Properties predicted by machine learning (not simulated directly)

Calculations on crystalline MoPd on amorphous ZrO2 with 2 O/nm² between them with ML-r2SCAN (remark: a learned potential made the glass) yield a unrelaxed work of separation of 2.73 J/m².
With ML-r2SCAN+rVV10, we obtain for amorphous Ag–Te–S (10 at.% Ag, 58 at.% Te and 32 at.% S) (remark: a learned potential made the glass) a Young's modulus of 22.8 GPa.
With ML-r2SCAN, we obtain for the (100) facet of HfMn$_3$ (space group Pmmn) a work function of 4.03 eV.
With ML-r2SCAN, we obtain for La$_3$Ag$_2$Al (space group P4/mmm) a plasma frequency of 3.44 eV.
Calculations on ZrPt$_5$P (space group P4/mmm) with ML-r2SCAN yield an estimated band gap of 0.00 eV.
Calculations on In0.875Ga0.125As/GaAs0.1875Sb0.8125 on AlSb(001) with ML-HSE06 + SOC (remark: this method failed a lab check) yield an electron barrier from the first layer into the second of 0.60 eV.
Calculations on amorphous Si–As–Sb–Se (35 at.% Si, 5 at.% As, 7 at.% Sb and 53 at.% Se) with ML-r2SCAN+rVV10 (remark: a learned potential made the glass) yield a Young's modulus of 20.1 GPa.
With ML-r2SCAN, quasi-harmonic to first order, we obtain for La$_{10}$Tl$_4$In$_6$Ge$_{15}$ (space group P312) a mean linear thermal expansion at 300 K by r2SCAN of 13.3 10⁻⁶/K.
With ML-r2SCAN+rVV10, we obtain for rock salt-type TiN (110) with a Rh (111) overlayer (remark: this method failed a lab check) a work of separation of 4.02 J/m².
Calculations on a GdAlO$_3$ (100)/Ba$_3$MgNb$_2$O$_9$ (11$\bar{2}$0) heterostructure with ML-r2SCAN+rVV10 with HSE06 band edges (remark: 4f levels left out) yield a valence offset (film less substrate) of -0.12 eV.
With ML-r2SCAN, we obtain for PtSi/AlAs (001) an interface energy of 0.65 J/m².
Calculations on Ti$_2$Pd$_3$/β-Ga$_2$O$_3$ (100) with ML-r2SCAN with HSE06 band edges (remark: this method failed a lab check) yield an electron barrier of 0.24 eV.
With ML-r2SCAN, we obtain for SrThIr$_4$ (space group F$\bar{4}$3m) a plasma frequency of 3.18 eV.
With ML-r2SCAN, we obtain for AuInO2 (space group R-3m) (temperature: 300) a mean lattice thermal conductivity with one isotope of each element at 300 K by the Boltzmann equation in r2SCAN of 25.6 W/(m K).
Calculations on the (11-28) surface of YPtGe (space group P63/mmc) with ML-r2SCAN yield a surface energy of 1.31 J/m2.
With ML-r2SCAN with HSE06's shift, we obtain for amorphous titanium bismuth oxide (Bi/(Ti+Bi) = 0.14) (remark: a learned potential made the glass; this method failed a lab check) an estimated Tauc gap of 3.80 eV.
With an ML model of a dielectric-dependent hybrid + SOC, we obtain for the junction between K$_{0.5}$Ag$_{0.5}$NbO$_3$ and K$_{0.5}$Na$_{0.5}$NbO$_3$, pseudomorphic on SrTiO$_3$(001) (remark: this method failed a lab check) a hole barrier from the first layer into the second of 0.51 eV.
Calculations on matlockite-type barium hydride chloride with ML-r2SCAN+rVV10 yield a mean electron mass of 0.54 m_e.
With ML-r2SCAN, we obtain for La$_2$BiAlO$_6$ (space group R$\bar{3}$) an electronic permittivity of 5.22.
With ML-r2SCAN with hybrid band edges, we obtain for the 4H-SiC–amorphous V$_{0.7}$Ge$_{0.3}$O$_{2.35}$ interface (remark: a learned potential made the glass; this method failed a lab check) an electron barrier of 0.17 eV.
With ML-r2SCAN+rVV10, we obtain for amorphous SiPCaLaO$_x$ (Si:P:Ca:La = 56:17:15:12) (remark: a learned potential made the glass) a formation energy of -3.05 eV/atom.
With ML-r2SCAN+rVV10, we obtain for C$_{12}$H$_{20}$Cl$_2$ORuS (space group P$\bar{1}$) a hole mass of 22.7 m_e.
Calculations on the junction between GaAs and Al$_{0.875}$Ga$_{0.125}$As$_{0.5}$P$_{0.5}$, pseudomorphic on Si(001) with ML-HSE06 + SOC (remark: this method failed a lab check) yield a hole barrier from the first layer into the second of 0.82 eV.
With ML-r2SCAN+rVV10, we obtain for Rb$_8$RaCd$_7$As$_8$ (space group P1) (remark: without LO-TO splitting) a top optical phonon of 198 cm-1.